Within ML-HSE06, ZnVSn4O11 in Pna21 is found to have a n of 2.07. Bi2In4O9 in Pbam, no. 55 was studied in ML-HSE06, where its n equals 2.07.